formula, space group, case, method, remark, result
GeO₁₅Rb₂Si₆, P1̄, temperature: 300, ML-r²SCAN, -, direction-averaged phonon thermal conductivity of the isotopically pure crystal at 300 K from the Boltzmann transport equation with r2SCAN 1.76 W m⁻¹ K⁻¹
amorphous Zr42Ni35Si13Al10 oxide, -, -, ML-r2SCAN with HSE06's shift, a learned potential made the glass; this method failed a lab check, estimated optical gap E_opt from Tauc extrapolation 4.91 eV
AlAs0.875P0.125/Al0.4375Ga0.5625As on GaAs(001), -, -, ML-HSE06 + spin-orbit coupling, this method failed a lab check, valence band offset of the first layer with respect to the second layer -0.39 eV
Si₁₄Se₂₅S₆₁ glass, -, -, ML-r2SCAN+D3, a learned potential made the glass, form. energy -0.21 eV/atom
Hf₅O₁₅Sc₂Zr, C2/c, -, ML-PBEsol, -, modulus of rigidity 89 GPa
Co₅Cu₄Fe₁₅Ge₃SiW₁₂, P3m1, -, ML-r²SCAN, -, E_form 0.06 eV/atom
RuAl(110) on TiO2-ended SrTiO3(001) (cubic perovskite structure), -, -, ML-r2SCAN+rVV10, this method failed a lab check, ideal work of separation 1.71 J/m2
interface between V(110) and NaF(001), -, -, ML-r2SCAN+rVV10 with HSE06 band edges, -, n-type SBH 2.27 eV